ML estimates for possibly hypothetical materials:

ML-r2SCAN with HSE06 band edges run on YH2 on N-terminated diamond(111) (remark: this method failed a lab check) finished: barrier height Φ_Bn = 0.9 eV
ML-r2SCAN with HSE06 band edges run on LaPd5 on 6H-SiC (0001) (remark: this method failed a lab check) finished: barrier height Φ_Bn = 1.2 eV
ML-r2SCAN with HSE06 band edges run on V5Si3 on 3C-SiC(001) (remark: this method failed a lab check) finished: barrier height Φ_Bn = 0.4 eV
ML-r2SCAN with HSE06 band edges run on Sb on O-terminated diamond (111) (remark: this method failed a lab check) finished: barrier height Φ_Bn = 4.1 eV
ML-r2SCAN with HSE06 band edges run on Sc5Si3 on Si(111), with segregated Ga (remark: this method failed a lab check) finished: barrier height Φ_Bn = 0.3 eV
ML-r2SCAN with HSE06 band edges run on NbB on O-terminated diamond(110) (remark: this method failed a lab check) finished: barrier height Φ_Bn = 3.2 eV
ML-r2SCAN with HSE06 band edges run on Ca5Si3 on In2AsP (001) (remark: this method failed a lab check) finished: barrier height Φ_Bn = -0.2 eV
ML-r2SCAN with HSE06 band edges run on PdSi on GaN(000-1) (remark: this method failed a lab check) finished: barrier height Φ_Bn = 0.8 eV
ML-r2SCAN with HSE06 band edges run on Sc5Pb3 on CdS(10-10) (remark: this method failed a lab check) finished: barrier height Φ_Bn = -0.2 eV
ML-r2SCAN with HSE06 band edges run on CoZn13 on AlN (0001) (remark: this method failed a lab check) finished: barrier height Φ_Bn = 2.4 eV
ML-r2SCAN with HSE06 band edges run on V3Pt on AlGaN2 (10-10) (remark: this method failed a lab check) finished: barrier height Φ_Bn = 1.7 eV
ML-r2SCAN with HSE06 band edges run on YCu2 on CdZnTe2(110) (remark: this method failed a lab check) finished: barrier height Φ_Bn = 0.3 eV
ML-r2SCAN with HSE06 band edges run on ScRu on Si(110), with segregated Be (remark: this method failed a lab check) finished: barrier height Φ_Bn = 0.4 eV
ML-r2SCAN with HSE06 band edges run on Mg2Er on N-terminated diamond (001) (remark: this method failed a lab check; 4f levels left out) finished: barrier height Φ_Bn = 3.5 eV
ML-r2SCAN with HSE06 band edges run on TaIr3 on GaAs (110) (remark: this method failed a lab check) finished: barrier height Φ_Bn = 0.5 eV
ML-r2SCAN with HSE06 band edges run on La3Sn7 on β-Ga2O3 (100) (remark: this method failed a lab check) finished: barrier height Φ_Bn = 0.2 eV